Estimated by a model fitted to DFT

- wurtzite ZnO (P63mc), B on Zn's site next to interstitial Cu: surrogate HSE06 hybrid DFT pair binding energy (isolated defects minus complex) for Fermi level at the conduction band minimum 0 eV